ML-r²SCAN gives LaZn3 (R-3m) a formation energy of -0.34 eV/atom.
ML-r²SCAN predicts that Co3TiB2 (#166) has a formation energy of -0.41 eV/atom.